# Output of a DFT surrogate for real and hypothetical materials

Calculations on GaPdZr (space group P6̄2c, hexagonal) with ML-r2SCAN yield a Fermi-surface rms average of v_F of 2.22 ×10⁵ m/s.